Gd7As9O27 (space group No. 21); ML-DFT (r2SCAN); maximum on-site magnetic moment 7.0 μ_B
Cr4Cu4Sn2GeTe13 (space group P4bm); ML-r2SCAN+rVV10; maximum on-site magnetic moment 3.28 μ_B